Surrogate-model predictions

## cubic BaZrO3(100) grown on orthorhombic BaTiO3(100)
ML-r²SCAN+rVV10 results
work of separation: 2.9 J/m²

## hexagonal Hf5Ge3(10-10) grown on cubic Rb2S(110)
ML-r²SCAN+rVV10 results
remark: this method failed a lab check: work of separation
work of separation: 1 J/m²

## cubic ScPt(110) grown on zinc-blende ZnTe(110)
ML-r²SCAN+rVV10 results
remark: this method failed a lab check: work of separation
work of separation: 1.1 J/m²

## tetragonal Ga2AsP(112) [zincblende (110)] grown on cubic CsCl(110)
ML-r²SCAN+rVV10 results
work of separation: 0.3 J/m²

## P3121 Se(10-10) on Pbca HfO2(010)
ML-r²SCAN+rVV10 results
work of separation: 0.5 J/m²

## F-43m SiC(110) on I-42d CdSnAs2(110)
ML-r²SCAN+rVV10 results
work of separation: 1.6 J/m²

## fcc Pt(100) grown on tetragonal CoPt(001)
ML-r²SCAN+rVV10 results
work of separation: 4.7 J/m²

## cubic HfC(100) grown on α-Ga(001)
ML-r²SCAN+rVV10 results
work of separation: 1.8 J/m²

## cubic CdTe(110) grown on β-Ag2MoO4(110)
ML-r²SCAN+rVV10 results
work of separation: 0.7 J/m²

## I-42d CuInS2(110) on P31c Si3N4(10-10)
ML-r²SCAN+rVV10 results
work of separation: 1.8 J/m²

## hexagonal NbAu2(10-11) grown on cubic Ir(100)
ML-r²SCAN+rVV10 results
work of separation: 4.9 J/m²

## hexagonal WC(10-10) grown on monoclinic TaSb2(001)
ML-r²SCAN+rVV10 results
work of separation: 3.6 J/m²

## Y(0001) bonded to NiSi(210)
ML-r²SCAN+rVV10 results
remark: this method has passed no lab check, and failed one on pairs that react
work of separation: 3.3 J/m²

## rhombohedral Bi3Se4(0001) grown on cubic ZrO2(111)
ML-r²SCAN+rVV10 results
remark: this method failed a lab check: work of separation
work of separation: 0.3 J/m²

## tetragonal HfO2(101) grown on rhombohedral BaNiF6(11-20)
ML-r²SCAN+rVV10 results
work of separation: 0.7 J/m²

## PuBr3-type DyCl3(010) grown on rhombohedral Bi2Te2S(0001)
ML-r²SCAN+rVV10 results
work of separation: 0.2 J/m²